formula  space group  functional  distance to the next conduction band of its spin [eV]
SnRuLi4O6  C2, no. 5  ML-DFT-r2SCAN  0.1
CeRb3F8  I4/mmm, no. 139  ML-DFT-r2SCAN  0.0
Mo3Zn2O8  P63mc, no. 186  ML-r²SCAN+U  0.0
IrAgF6  I-4m2, no. 119  ML-DFT-r2SCAN  0.0
TlEu8Cs3I20  P21/c, no. 14  ML-r²SCAN+rVV10  0.0
Na3CrSe3  P21/m  ML-r²SCAN+rVV10  0.0
Cs2NaVF6  C2/m  ML-r²SCAN+U  1.7
V3Si2O8F7  P2/c  ML-r²SCAN+rVV10  0.0
AuMnAs2O8  C2/m, no. 12  ML-DFT-r2SCAN  0.8
C11H10Re2N2LaO  P-1, no. 2  ML-r²SCAN+rVV10  0.1
RbCuBiAs2O8  P-1, no. 2  ML-DFT-r2SCAN  1.2
Hf2MnFe2C3O17  R-3  ML-r²SCAN+U  0.0